formula, method, remark, Young's modulus [GPa]
amorphous Nb67Mo33 oxide, ML-r2SCAN+rVV10, a learned potential made the glass, 52.0
amorphous Ti67Y24Co9 oxide, ML-r2SCAN+rVV10, a learned potential made the glass, 121
nickel-phosphorus glass (86 at.% Ni and 14 at.% P), ML-r2SCAN, a learned potential made the glass; the modulus is about 15% above a fully relaxed glass's, 119
Si₃₃.₂Sr₆.₈O₃₃.₆N₂₆.₄ glass, ML-r2SCAN+rVV10, a learned potential made the glass, 116